Surrogate-model predictions

{"formula": "SiC (silicon carbide)", "sg": "#186", "case": "diffusion of the Mg(C)-V(C) complex, 4H, 3- charge state", "xc": "ML-predicted r²SCAN", "migration barrier [eV]": 3.92}
{"formula": "wurtzite AlN", "sg": "P63mc", "case": "C on N's site next to interstitial vanadium (V, which isn't a vacancy)", "xc": "surrogate HSE", "remark": "shallow levels aren't counted", "charge-state transition level (0/-) referenced to the VBM [eV]": 5.12}